These calculated values have been blurred a little, so none is exact

{"compound": "diamond (carbon)", "system": "pair made of a substitutional As impurity and a substitutional Be impurity", "method": "approximate HSE", "binding energy E_b (energy released on pairing) for p-type limit, E_F = E_v [eV]": 2.42}